Neural-network predictions for real and hypothetical materials

EuZn2As2 (space group P-3m1) was studied in ML-DFT-PBEsol, where its room-temperature resistivity equals 42.3 μΩ·cm.
Within ML-DFT (r2SCAN), HfZr2O3 (space group I4mm) is found to have a room-temperature resistivity of 35.0 μΩ·cm.
Within ML-DFT-PBEsol, copper monotelluride (space group P-3m1) is found to have a room-temperature resistivity of 29.4 μΩ·cm.
Within ML-PBEsol with spin–orbit coupling, YbCuZr (space group P-62m) is found to have a room-temperature resistivity of 79 μΩ·cm.
C14 HoMg2 was studied in ML-PBEsol with spin–orbit coupling, where its room-temperature resistivity equals 51 μΩ·cm.
Within ML-DFT (r2SCAN), Ta4Nb4Mo3 (space group C2/m) is found to have a room-temperature resistivity of 18.1 μΩ·cm.
FeRh7 (space group Fm-3m) was studied in ML-DFT (r2SCAN), where its room-temperature resistivity equals 9.2 μΩ·cm.
Within ML-DFT (r2SCAN), PuSc4Te3I5 (space group P42/mmc) is found to have a room-temperature resistivity of 130 μΩ·cm.
Mn2GeS4 (space group Fd-3m) was studied in ML-DFT (r2SCAN), where its room-temperature resistivity equals 70 μΩ·cm.
Within ML-DFT (r2SCAN), BaGeSi (space group I41md) is found to have a room-temperature resistivity of 69 μΩ·cm.
TiFe2Ge (space group P63/mmc) was studied in ML-DFT-PBEsol, where its room-temperature resistivity equals 93 μΩ·cm.
Nd8Al7GaNi8 (space group Pnma) was studied in ML-DFT (r2SCAN), where its room-temperature resistivity equals 151 μΩ·cm.
Within ML-DFT (r2SCAN), Y6Ir5Al7 (space group P63/mcm) is found to have a room-temperature resistivity of 103 μΩ·cm.
Ti3Ga6N5 (space group Imm2) was studied in ML-DFT (r2SCAN), where its room-temperature resistivity equals 30.2 μΩ·cm.
ZrNi4Zn8 (space group I4/mmm) was studied in ML-DFT (r2SCAN), where its room-temperature resistivity equals 24.5 μΩ·cm.
BaIr2P2 (space group I4/mmm) was studied in ML-DFT (r2SCAN), where its room-temperature resistivity equals 37.9 μΩ·cm.
TmRhGa5 (space group P4/mmm) was studied in ML-DFT (r2SCAN), where its room-temperature resistivity equals 15.8 μΩ·cm.
Within ML-DFT-PBEsol, Mg2HfIn4 (space group Cmmm) is found to have a room-temperature resistivity of 18.7 μΩ·cm.
BaSn4 (space group C2/c) was studied in ML-DFT (r2SCAN), where its room-temperature resistivity equals 65 μΩ·cm.
Within ML-DFT (r2SCAN), SrPGe (space group P213) is found to have a room-temperature resistivity of 79 μΩ·cm.
Nd3Zr3CuSi5Ni (space group P2/m) was studied in ML-DFT (r2SCAN), where its room-temperature resistivity equals 84 μΩ·cm.
Ni2CoSe4 (space group Imma) was studied in ML-DFT (r2SCAN), where its room-temperature resistivity equals 38.3 μΩ·cm.
TiGa10Fe (space group P6322) was studied in ML-DFT (r2SCAN), where its room-temperature resistivity equals 47 μΩ·cm.
Within ML-DFT (r2SCAN), LiPtHg (space group F-43m) is found to have a room-temperature resistivity of 11.2 μΩ·cm.
Within ML-DFT (r2SCAN), Hf44PtB90 (space group Cmmm) is found to have a room-temperature resistivity of 16.0 μΩ·cm.
Within ML-DFT (r2SCAN), SrNi2As2 (space group P-42m) is found to have a room-temperature resistivity of 36.8 μΩ·cm.
La2Zn3 (space group Cmcm) was studied in ML-DFT (r2SCAN), where its room-temperature resistivity equals 123 μΩ·cm.
ScRe3B2 (space group P6/mmm) was studied in ML-DFT-PBEsol, where its room-temperature resistivity equals 52 μΩ·cm.
Within ML-DFT (r2SCAN), GaFe8Ge9 (space group Pbcm) is found to have a room-temperature resistivity of 92 μΩ·cm.
HfGe (space group I41/amd) was studied in ML-DFT (r2SCAN), where its room-temperature resistivity equals 36.3 μΩ·cm.
Within ML-DFT (r2SCAN), Zn5Sn (space group R32) is found to have a room-temperature resistivity of 10.1 μΩ·cm.
Within ML-DFT (r2SCAN), Tl2CrCuRh3S12 (space group Cmcm) is found to have a room-temperature resistivity of 158 μΩ·cm.